Surrogate-model predictions for known or invented materials

| Compound | Space group | Case | Method | E_ads(H) from RPBE [eV] |
|---|---|---|---|---|
| Fr2Ra3Ac2V6O22 | P-1 | (01-1) surface | ML-RPBE | 0.29 |